# Values estimated by a neural network for real and hypothetical materials (not simulated directly)

ML-r2SCAN+rVV10 with HSE06 band edges run on HoMg(110) [Pm-3m]/SnO2(100) [P42/mnm] contact (remark: this method failed a lab check; 4f levels left out) finished: electron barrier = -0.72 eV
ML-r2SCAN+rVV10 run on melt-quenched amorphous Sn0.08As0.49Sb0.05Se0.38 (remark: a learned potential made the glass) finished: density = 4.88 g/cm³
ML-r2SCAN run on Y3Rh8Bi [R3m] finished: formation energy = -0.61 eV per atom
ML-r2SCAN run on BaCaSn4Sb2As2 [No. 166] finished: plasma frequency = 0.89 eV
ML-r2SCAN run on intermetallic La3PaIr8 [No. 160], La–Pa exchange defect, charge: 0 finished: energy to exchange two nearby atoms = -0.16 eV
ML-r2SCAN run on Ba2Ge5Hf3O18 [P-6] finished: mean electron effective mass = 0.48 electron masses
ML-r2SCAN+rVV10 run on Ra(110) [Im-3m] deposited on Ca4Bi2O(001) [I4/mmm] (remark: this method failed a lab check) finished: work of separation = 0.55 J/m²
ML-HSE06 run on Tl2PbGeS4 (100) [No. 14], from the bulk band edges finished: ionization potential = 5.42 eV
ML-r2SCAN run on radium barium oxide RaBa2O3 [No. 164] finished: shear modulus = 35.1 GPa
ML-r2SCAN+rVV10 with HSE06 band edges run on Ca2Al2O5(110) [Ima2]/BaZnOS(001) [Cmcm], lattice match 2 finished: valence offset (film less substrate) = -0.90 eV
ML-r2SCAN run on InGe5SbTe2S9 [No. 4] finished: shear modulus = 10.1 GPa
ML-HSE06 run on AgHgAsSe3 [No. 9] finished: predicted band gap = 1.53 eV